crystal  space group  method  result
copper(I) sulfide  P4$_{3}$2$_{1}$2  ML-r2SCAN+rVV10  hole mass 1.67 m_e
Au3SnP2  Pnma  ML-r²SCAN  shear modulus 27.8 GPa